Estimates for ideal, clean interfaces

[ML-estimated r²SCAN+rVV10] I4mm Pb2ZrTiO6(100) [perovskite (110)] on P-43m Cu3TaSe4(110): work of interfacial separation = 1.11 J/m2
[ML-estimated r²SCAN+rVV10] P-62m TaN(10-10) on Fm-3m RbI(110) (remark: this method failed a lab check: work of separation): work of interfacial separation = 0.88 J/m2
[ML-estimated r²SCAN+rVV10] AgCu2PS4(010) with a Nb3Au(111) overlayer (remark: this method failed a lab check: work of separation): work of interfacial separation = 3.32 J/m2
[ML-estimated r²SCAN+rVV10] Pnma Pt3Ge2(100) on Fm-3m Co(100): work of interfacial separation = 3.59 J/m2
[ML-estimated r²SCAN+rVV10] GaSb(100) with a SnSe(010) (Cmcm) overlayer: work of interfacial separation = 0.51 J/m2
[ML-estimated r²SCAN+rVV10] TbHg(110) with a TiRe(100) overlayer: work of interfacial separation = 3.39 J/m2
[ML-estimated r²SCAN+rVV10] Fd-3m LaRu2(111) on Fd-3m LaRh2(111): work of interfacial separation = 3.33 J/m2
[ML-estimated r²SCAN+rVV10] I4/mmm OsAl2(101) on P42/mnm CoF2(100): work of interfacial separation = 2.16 J/m2
[ML-estimated r²SCAN+rVV10] Fm-3m ThN(100) on I4/mcm Zr2Ni(101): work of interfacial separation = 2.61 J/m2
[ML-estimated r²SCAN+rVV10] SrSn2As2(0001) with a hexagonal NbN(10-11) overlayer: work of interfacial separation = 1.64 J/m2
[ML-estimated r²SCAN+rVV10] Na(110) with a La10Si8O3(10-10) overlayer: work of interfacial separation = 0.91 J/m2
[ML-estimated r²SCAN+rVV10] As(0001) with a Zr3AlN(021) overlayer: work of interfacial separation = 2.28 J/m2
[ML-estimated r²SCAN+rVV10] Ni3S2(01-12) with an YB6(111) overlayer: work of interfacial separation = 2.15 J/m2
[ML-estimated r²SCAN+rVV10] tetragonal BaTiO3(100) with a BaMgF4(010) overlayer: work of interfacial separation = 1.16 J/m2
[ML-estimated r²SCAN+rVV10] Pnma Sb2Se3(100) on Pca21 CoAsS(010): work of interfacial separation = 0.46 J/m2
[ML-estimated r²SCAN+rVV10] Pnma PtSi(011) on R-3m Al4C3(0001) (remark: this method failed a lab check: work of separation): work of interfacial separation = 1.84 J/m2